Surrogate-model predictions

At the estimated HSE06 level, As in place of one F atom paired with substitutional P on the Ca sublattice in CaF2 in Fm-3m (remark: shallow levels aren't counted) shows a transition level for -1/-3 relative to the VBM of 7.44 eV.
According to ML-HSE06, the Zr_Zn-Na_i complex in wurtzite ZnO has a binding energy (positive if they attract) (Fermi level at mid-gap) of -0.96 eV.
According to estimated HSE06, Sc on Si's site next to interstitial Cu in α-quartz SiO2 (remark: shallow levels aren't counted) has a transition level below conduction band (+1/0) of 5.3 eV.
According to surrogate HSE06, As at an O site paired with S at an O site in bixbyite Y2O3 (remark: shallow levels aren't counted) has a E(+2/+1) − E_VBM of 2.16 eV.
At the surrogate r2SCAN level, diffusing W interstitials with charge 0 in ZnSe in F-43m (zinc-blende) shows a hopping barrier for long-range diffusion of 1.06 eV.
According to surrogate HSE06, B substituting for Hf next to an Y_Hf substitution in Hf0.5Zr0.5O2 in hafnia's polar orthorhombic form, with Hf and Zr in alternate (001) planes (remark: shallow levels aren't counted) has a thermodynamic charge transition level (+1/0) from the valence band of 0.69 eV.
According to estimated r2SCAN, Ba interstitial in charge state +2 in Si3N4 in P63/m (β-phase) has a kinetic barrier to long-range diffusion of 0.18 eV.
At the surrogate HSE06 level, the nearest-neighbour configuration of substitutional Mg on the Ga site and K at an interstitial site in β-Ga2O3 (remark: shallow levels aren't counted) shows a ε(+1/0) above the valence band maximum of 0.46 eV.